Surrogate-model predictions

Within ML-r²SCAN+rVV10, Im-3m Mo(100) on Pbca ZnSb(100) (remark: this method failed a lab check: work of separation) is found to have a work of separation of 3 J/m^2.